compound  symmetry  system  method  remark  result
BaVO3Br  Pnma  (001) surface, from the bulk band edges  ML-r²SCAN  -  ionization potential 7.14 eV
film of rhombohedral Bi$_2$Se$_3$(0001) on cubic LiAlGe(100)  -  -  ML-r²SCAN+rVV10 with HSE06 band edges  -  barrier height for holes going from Bi$_2$Se$_3$ to LiAlGe -1.00 eV
Al$_x$Ga$_{1-x}$P (x = 0.3125)/Cd$_x$Mg$_{1-x}$S (x = 0.25) heterostructure, coherently strained to (001)-oriented In$_{0.25}$Ga$_{0.75}$As  -  -  ML-HSE06 + SOC  this method failed a lab check  barrier height for electrons going from Al$_{0.3125}$Ga$_{0.6875}$P to Cd$_{0.25}$Mg$_{0.75}$S 0.21 eV
RhIr$_2$Pt (0001)  R3m, rhombohedral  -  ML-r²SCAN  -  r2SCAN E$_{ad}$(H$_2$O) -0.50 eV
KCdP  P4/nmm, tetragonal  -  ML-r²SCAN and r²SCAN+rVV10  -  static ε$_r$ 13.8
HfBe6Al2Mo3  I4/mmm  Mo migration by the vacancy mechanism, path: the easiest  ML-r²SCAN on a learned potential's paths  -  E$_{mig}$ 2.90 eV
TmIn$_3$Se$_3$S$_3$  I2$_1$3, cubic  -  ML-r²SCAN  -  enthalpy of formation -1.07 eV/atom
largely disordered CdPt on amorphous ZrO2  -  -  ML-r²SCAN  a learned potential made the glass  unrelaxed W$_{sep}$ 1.38 J/m^2
glassy Se$_{58}$Te$_{24}$Ge$_{13}$S$_5$  -  -  ML-r²SCAN  a learned potential made the glass  ε(0) 13.3
Si$_3$P$_4$  P-43m, cubic  -  ML-r²SCAN  -  conduction-band effective mass 0.35 m_0
RuAsSe  P21/c  (10-1) surface  ML-r²SCAN  -  ionization potential 5.16 eV
Y$_3$Nb/a-HfSiO$_4$ interface  -  -  ML-r²SCAN  a learned potential made the glass; this method failed a lab check  effective work function 3.70 eV
orthorhombic O<sub>12</sub>P<sub>2</sub>Pb<sub>4</sub>TiZn  Pca2<sub>1</sub>  -  ML-G0W0 with spin-orbit coupling  -  estimated band gap E$_g$ 4.55 eV
a-Al$_{0.9}$Ca$_{0.1}$O$_{1.45}$/4H-SiC insulator-semiconductor interface  -  -  ML-r²SCAN with hybrid band edges  a learned potential made the glass; this method failed a lab check  barrier height for electrons going from 4H-SiC to Al$_{0.9}$Ca$_{0.1}$O$_{1.45}$ 0.91 eV
C$_{17}$H$_{11}$NO$_4$  P-1, triclinic  -  ML-r²SCAN+rVV10  -  effective mass of holes 8.2 m_0
As$_2$OS$_2$  P1, triclinic  -  ML-r²SCAN+rVV10  without LO-TO splitting  top zone-centre optical mode 733 cm^-1